A fitted model's guesses for possibly hypothetical materials (not first-principles results).

[ML-r²SCAN] Al15Nb2Sc9Ta13 in Cmcm: estimated band gap = 0.0 eV